Estimates, from a fitted model

// AlIn7P8: ML-estimated hardness is 6.5 GPa
Na2CuGe is characterized by an ML-estimated hardness H of 1.9 GPa.